# ML estimates for materials that may not exist (not calculations)

Ca4ZrOs5 in P4/mmm; ML-r²SCAN; absorptive part of the interband relative permittivity at 0.75 eV: 32
Cs₃KSr₁₂Sb₄O₂₄ in Pc; ML-r2SCAN shifted to the HSE06 gap with spin–orbit coupling; η_max of an ideal 0.5 μm thick solar cell (direct transitions only): 0 %
FeTi₄(PSe₄)₆ in C2; ML-r2SCAN+U shifted to the HSE06 gap; static refractive index n(0): 2.9
Rb₂Pt₃Se₄ in Fmmm, temperature: 300 K; ML-r2SCAN+rVV10; lattice thermal conductivity at a crystallite size of 100 nm: 1.3 W/(m K)